Estimated by a model fitted to DFT

Within ML-predicted r²SCAN+rVV10, orthorhombic P<sub>2</sub>O<sub>5</sub> (100) covered by cubic ZnSe (110) is found to have a work of separation W<sub>sep</sub> of 0.2 J/m2. Within ML-predicted r²SCAN+rVV10, rock salt-structured ZrC (110) with a Be (0001) overlayer (remark: this method has passed no lab check, and failed one on pairs that react) is found to have a work of separation W<sub>sep</sub> of 3.93 J/m2. Within ML-predicted r²SCAN+rVV10, trigonal ZrTe<sub>2</sub> (0001) covered by hexagonal WN (10-10) is found to have a work of separation W<sub>sep</sub> of 0.43 J/m2. Within ML-predicted r²SCAN+rVV10, Pm-3m TiIr3(111) on R-3c NdAlO3(0001) (remark: this method failed a lab check: work of separation) is found to have a work of separation W<sub>sep</sub> of 1.65 J/m2. Within ML-predicted r²SCAN+rVV10, orthorhombic CaZrO<sub>3</sub> (001) covered by tetragonal Pt<sub>3</sub>Ge (112) (remark: this method failed a lab check: work of separation) is found to have a work of separation W<sub>sep</sub> of 1.41 J/m2. Within ML-predicted r²SCAN+rVV10, N-terminated ε-Fe2N-structured Ta<sub>2</sub>N (−12−11) with an AgMg (110) overlayer (remark: this method has passed no lab check, and failed one on pairs that react) is found to have a work of separation W<sub>sep</sub> of 2.01 J/m2. Within ML-predicted r²SCAN+rVV10, cubic MgAl<sub>2</sub>O<sub>4</sub> (111) covered by hexagonal Nb<sub>4</sub>AlC<sub>3</sub> (0001) (remark: this method failed a lab check: work of separation) is found to have a work of separation W<sub>sep</sub> of 2.45 J/m2. trigonal SrMg<sub>2</sub>As<sub>2</sub> (0001) covered by tetragonal La<sub>2</sub>BiO<sub>2</sub> (101) was studied in ML-predicted r²SCAN+rVV10 (remark: this method failed a lab check: work of separation), where its work of separation W<sub>sep</sub> equals 1 J/m2. Within ML-predicted r²SCAN+rVV10, cubic V<sub>3</sub>Sb (100) covered by cubic NdHg (100) is found to have a work of separation W<sub>sep</sub> of 2.86 J/m2. Within ML-predicted r²SCAN+rVV10, cubic SrTiO<sub>3</sub> (110) covered by orthorhombic SrSnO<sub>3</sub> (010) is found to have a work of separation W<sub>sep</sub> of 1.51 J/m2. Fd-3m Ge(111) on Pnma SrZnO2(001) was studied in ML-predicted r²SCAN+rVV10, where its work of separation W<sub>sep</sub> equals 1.48 J/m2. Within ML-predicted r²SCAN+rVV10, orthorhombic YGe (001) covered by hexagonal TaB<sub>2</sub> (0001) is found to have a work of separation W<sub>sep</sub> of 3.06 J/m2.